Predictions of a model fitted to DFT for known or invented materials (not calculations):

| Formula | Functional | Remark | Result |
|---|---|---|---|
| MgSe/Zn<sub>0.8125</sub>Cd<sub>0.1875</sub>S heterojunction, pseudomorphic on AlAs(001) | ML-HSE06 + spin-orbit coupling | this method failed a lab check | valence band step from Zn<sub>0.8125</sub>Cd<sub>0.1875</sub>S to MgSe -0.28 eV |
| Si<sub>0.90625</sub>Sn<sub>0.09375</sub>/Si<sub>0.3125</sub>Ge<sub>0.6875</sub> heterojunction, pseudomorphic on Si<sub>0.75</sub>Ge<sub>0.25</sub>(001) | ML-HSE06 + spin-orbit coupling | this method failed a lab check | valence band step from Si<sub>0.3125</sub>Ge<sub>0.6875</sub> to Si<sub>0.90625</sub>Sn<sub>0.09375</sub> -0.33 eV |
| GaAs/InAs<sub>0.4375</sub>P<sub>0.5625</sub> heterojunction, pseudomorphic on InP(001) | ML-HSE06 + spin-orbit coupling | this method failed a lab check | valence band step from InAs<sub>0.4375</sub>P<sub>0.5625</sub> to GaAs 0.32 eV |
| In<sub>0.8125</sub>Ga<sub>0.1875</sub>As<sub>0.375</sub>P<sub>0.625</sub>/In<sub>0.3125</sub>Al<sub>0.375</sub>Ga<sub>0.3125</sub>As heterojunction, pseudomorphic on InAs<sub>0.625</sub>P<sub>0.375</sub>(001) | ML-HSE06 + spin-orbit coupling | this method failed a lab check | valence band step from In<sub>0.3125</sub>Al<sub>0.375</sub>Ga<sub>0.3125</sub>As to In<sub>0.8125</sub>Ga<sub>0.1875</sub>As<sub>0.375</sub>P<sub>0.625</sub> -0.12 eV |
| Si0.125Ge0.875/Si0.34375Ge0.65625 on Si(001) | ML-HSE06 + spin-orbit coupling | this method failed a lab check | valence band step from Si<sub>0.34375</sub>Ge<sub>0.65625</sub> to Si<sub>0.125</sub>Ge<sub>0.875</sub> 0.23 eV |
| Zn<sub>0.0625</sub>Mg<sub>0.9375</sub>S<sub>0.75</sub>Se<sub>0.25</sub>/In<sub>0.4375</sub>Ga<sub>0.5625</sub>As heterojunction, pseudomorphic on InP(001) | ML-HSE06 + spin-orbit coupling | this method failed a lab check | valence band step from In<sub>0.4375</sub>Ga<sub>0.5625</sub>As to Zn<sub>0.0625</sub>Mg<sub>0.9375</sub>S<sub>0.75</sub>Se<sub>0.25</sub> -1.95 eV |
| In<sub>0.75</sub>Ga<sub>0.25</sub>As<sub>0.4375</sub>P<sub>0.5625</sub>/InP heterojunction, pseudomorphic on AlAs<sub>0.5625</sub>Sb<sub>0.4375</sub>(001) | ML-HSE06 + spin-orbit coupling | this method failed a lab check | valence band step from InP to In<sub>0.75</sub>Ga<sub>0.25</sub>As<sub>0.4375</sub>P<sub>0.5625</sub> 0.23 eV |
| InP/In<sub>0.0625</sub>Al<sub>0.9375</sub>As heterojunction, pseudomorphic on InP(110) | ML-HSE06 + spin-orbit coupling | this method failed a lab check | valence band step from In<sub>0.0625</sub>Al<sub>0.9375</sub>As to InP -0.09 eV |
| GaP/AlAs heterojunction, pseudomorphic on AlAs<sub>0.6875</sub>P<sub>0.3125</sub>(001) | ML-HSE06 + spin-orbit coupling | this method failed a lab check | valence band step from AlAs to GaP 0.20 eV |
| In<sub>0.4375</sub>Al<sub>0.5625</sub>As<sub>0.75</sub>Sb<sub>0.25</sub>/In<sub>0.4375</sub>Al<sub>0.125</sub>Ga<sub>0.4375</sub>As heterojunction, pseudomorphic on InP(001) | ML-HSE06 + spin-orbit coupling | this method failed a lab check | valence band step from In<sub>0.4375</sub>Al<sub>0.125</sub>Ga<sub>0.4375</sub>As to In<sub>0.4375</sub>Al<sub>0.5625</sub>As<sub>0.75</sub>Sb<sub>0.25</sub> 0.10 eV |
| In<sub>0.125</sub>Ga<sub>0.875</sub>As<sub>0.125</sub>Sb<sub>0.875</sub>/AlAs<sub>0.3125</sub>Sb<sub>0.6875</sub> heterojunction, pseudomorphic on InP(110) | ML-HSE06 + spin-orbit coupling | this method failed a lab check | valence band step from AlAs<sub>0.3125</sub>Sb<sub>0.6875</sub> to In<sub>0.125</sub>Ga<sub>0.875</sub>As<sub>0.125</sub>Sb<sub>0.875</sub> 0.68 eV |
| Hg<sub>0.5625</sub>Zn<sub>0.4375</sub>Te/In<sub>0.4375</sub>Al<sub>0.5625</sub>Sb heterojunction, pseudomorphic on CdTe(110) | ML-HSE06 + spin-orbit coupling | this method failed a lab check | valence band step from In<sub>0.4375</sub>Al<sub>0.5625</sub>Sb to Hg<sub>0.5625</sub>Zn<sub>0.4375</sub>Te -0.17 eV |